ML-r2SCAN meta-GGA predicts that Mg2RhB6 [Pbam] has a smallest intraband plasma frequency of 1.28 eV.
ML-r2SCAN meta-GGA predicts that YSc2Cu9 [R-3m] has a smallest intraband plasma frequency of 3.80 eV.
ML-r2SCAN meta-GGA gives Hf3Ir2Pt2Ge4 [Immm] a smallest intraband plasma frequency of 1.93 eV.
ML-r2SCAN meta-GGA gives Au4Si3Cu [P4/mmm] a smallest intraband plasma frequency of 5.75 eV.